crystal & functional & remark & electron barrier [eV] \\
\hline
1T-PdTe2(0001)/InSe(0001) [P6_3/mmc] contact & ML-r2SCAN+rVV10 with HSE06 band edges & this method failed a lab check & 0.15 \\
orthorhombic Ti3B4(001)/perovskite GdGaO3(110) contact & ML-r2SCAN+rVV10 with HSE06 band edges & this method failed a lab check; 4f levels left out & 1.79 \\
trigonal IrGe4(0001)/trigonal La2O3(01-11) contact & ML-r2SCAN+rVV10 with HSE06 band edges & this method failed a lab check & 2.05 \\
cubic LaS(100)/tetragonal NdOBr(001) contact & ML-r2SCAN+rVV10 with HSE06 band edges & this method failed a lab check; 4f levels left out & 0.39 \\
I4/mmm In(001) on P-3m1 Hf2N2S(0001) & ML-r2SCAN+rVV10 with HSE06 band edges & this method failed a lab check & -0.07 \\
α-W(100)/stannite Cu2CdGeTe4(001) contact & ML-r2SCAN+rVV10 with HSE06 band edges & this method failed a lab check & 0.36 \\
cubic TmAu(100)/tetragonal InGaAs2(001) [zincblende (100)] contact & ML-r2SCAN+rVV10 with HSE06 band edges & this method failed a lab check; 4f levels left out & -0.03 \\
hexagonal Sm(0001)/Ho2O2Te(0001) [P-3m1] contact & ML-r2SCAN+rVV10 with HSE06 band edges & this method failed a lab check; 4f levels left out & 0.26 \\
C49 ZrSi2(021)/α-Li3N(11-20) contact & ML-r2SCAN+rVV10 with HSE06 band edges & this method failed a lab check & 0.32 \\
orthorhombic Cu3Sn(021)/cubic RbHgF3(110) contact & ML-r2SCAN+rVV10 with HSE06 band edges & this method failed a lab check & 0.31 \\
L12 ScRh3(110)/hexagonal NaO(10-10) contact & ML-r2SCAN+rVV10 with HSE06 band edges & this method failed a lab check & 1.35 \\
cubic BaNbO3(100)/cubic SiC2N4(110) contact, fit 3 & ML-r2SCAN+rVV10 with HSE06 band edges & this method failed a lab check & 2.14 \\
rutile IrO2(101)/hexagonal AlN(11-20) contact & ML-r2SCAN+rVV10 with HSE06 band edges & this method failed a lab check & 3.56 \\
hexagonal WC(11-20)/trigonal CaCd2Sb2(0001) contact & ML-r2SCAN+rVV10 with HSE06 band edges & this method failed a lab check & 0.34 \\
Pm-3n Nb3Ge(111) on P42/nmc ZrO2(101) & ML-r2SCAN+rVV10 with HSE06 band edges & this method failed a lab check & 1.35 \\
hexagonal V2AlC(10-10)/rhombohedral CuAlO2(01-12) contact & ML-r2SCAN+rVV10 with HSE06 band edges & this method failed a lab check & 1.41 \\
orthorhombic Ti3B4(001)/orthorhombic LuF3(010) contact & ML-r2SCAN+rVV10 with HSE06 band edges & this method failed a lab check & 2.50 \\
cubic TiN(100)/chalcopyrite MgGeP2(001) contact & ML-r2SCAN+rVV10 with HSE06 band edges & this method failed a lab check & 1.28 \\
hexagonal Re(10-10)/cubic SrTiO3(110) contact, fit 2 & ML-r2SCAN+rVV10 with HSE06 band edges & this method failed a lab check & 0.14 \\
Fm-3m TiC(100) on R-3c AlF3(01-12) & ML-r2SCAN+rVV10 with HSE06 band edges & this method failed a lab check & 2.27 \\
cubic ZrN(100)/zircon-type GdVO4(100) contact & ML-r2SCAN+rVV10 with HSE06 band edges & this method failed a lab check; 4f levels left out & 0.41 \\
rhombohedral Bi3Se4(0001)/L-Mg2NF(001) contact, fit 2 & ML-r2SCAN+rVV10 with HSE06 band edges & this method failed a lab check & 2.86 \\
hexagonal C(0001)/cubic GaSb(110) contact & ML-r2SCAN+rVV10 with HSE06 band edges & this method failed a lab check & 0.58 \\
Pbcn Mo2C(101) on Fm-3m CaO(100) & ML-r2SCAN+rVV10 with HSE06 band edges & this method failed a lab check & 1.70 \\
P6/mmm TaB2(10-12) on Fm-3m BaF2(111), fit 3 & ML-r2SCAN+rVV10 with HSE06 band edges & this method failed a lab check & 2.17 \\
cubic VN(100)/rhombohedral MgPSe3(0001) contact, fit 2 & ML-r2SCAN+rVV10 with HSE06 band edges & this method failed a lab check & 0.38 \\
cubic ThN(111)/trigonal SrMg2As2(0001) contact, fit 2 & ML-r2SCAN+rVV10 with HSE06 band edges & this method failed a lab check & 0.33 \\
cubic Co2MnSi(110)/orthorhombic LaCrO3(100) contact & ML-r2SCAN+rVV10 with HSE06 band edges & this method failed a lab check & 1.88 \\
hexagonal NiSb(10-10)/CsBaBr3(100) [Pm-3m] contact & ML-r2SCAN+rVV10 with HSE06 band edges & this method failed a lab check & 2.72 \\
α-Al(100)/monoclinic As2Se3(010) contact & ML-r2SCAN+rVV10 with HSE06 band edges & this method failed a lab check & 1.07 \\
α-Al(110)/α-CdP2(100) contact & ML-r2SCAN+rVV10 with HSE06 band edges & this method failed a lab check & 1.01 \\
Pm-3m LiTl(100) on R3m BaTiO3(11-20) & ML-r2SCAN+rVV10 with HSE06 band edges & this method failed a lab check & 0.21 \\